Estimates, from a fitted model

ML-estimated E_g [eV]:
Sr0.8Eu1.2MnGe2S6Se 2.33
AgS6SbY2 (P21) 1.73
Ba0.95La0.05SnO3 3.59
CsGa5O8 4.47
PSY (Pnma) 1.37
Ga0.62Sc0.38N 3.65
CdTe0.5S0.5 1.66
Zr0.7Ti0.3O2 3.78